Compound  Symmetry  Method  Result
monoclinic PdIn3La  P21/m  ML-r²SCAN  abs. cross section per particle volume (small sphere in water, 700–1350 nm) 4.41 μm²/μm³
Cs2La3Tl2Zn4Ge4  P21/c  ML-r²SCAN  E_coh (SOC) 2.96 eV/atom
rhombohedral Ba2SrCo6Ge3O3  R3  ML-r²SCAN  mass density 6.36 g/cm³
monoclinic P3Te2Se2  C2/m  ML-r²SCAN  stiffness matrix element C44 13.9 GPa
tetragonal W5Ru4Fe  P4/mmm  ML-r²SCAN  spin polarization ratio at the Fermi level 3 %
Fe3Ir2TeS12  P21/m  ML-HSE06  predicted band gap in the presence of spin-orbit coupling 1.01 eV
monoclinic Ag2ZnSiTeS3  Cm  ML-r²SCAN  maximum longitudinal phonon frequency at the Gamma point 515 1/cm
tetragonal TiNbCu4Ni2  I-4m2  ML-r²SCAN  visible light transmission (VLT) through a 10 nm film 17.7 %
tetragonal Fr2MnF5  P4/mmm  ML-r²SCAN+U  energy of the lowest non-ferromagnetic order relative to the ferromagnetic state -45 meV per magnetic atom
tetragonal Mg4MnS5  I-4  ML-r²SCAN+rVV10  ΔE to next CB (same spin) 0.08 eV
rhombohedral BaSrPtZn  R3m  ML-r²SCAN+rVV10  E_coh (SOC) 3.44 eV/atom
interface of GaSb0.8125As0.1875 with GaSb0.125As0.875, strained to Si0.59375Ge0.40625 (001)  -  ML-HSE06 with spin–orbit coupling  predicted bandgap of GaAs0.1875Sb0.8125 0.451 eV